Estimates for ideal, clean interfaces

According to ML-estimated r²SCAN+rVV10, the NiSb(0001)/LaNbO$_4$(110) interface (remark: this method failed a lab check: work of separation) has a work of separation of 1.27 J/m².
According to ML-estimated r²SCAN+rVV10, P63/mmc Hf(0001) on R-3 La4Ti3O12(01-12) (remark: this method failed a lab check: work of separation) has a work of separation of 2.22 J/m².
At the ML-estimated r²SCAN+rVV10 level, the MoN(11$\bar{2}$0)/CuAu$_3$(110) interface shows a work of separation of 2.69 J/m².
According to ML-estimated r²SCAN+rVV10, the monoclinic MoO$_2$(010)/In(001) interface has a work of separation of 0.86 J/m².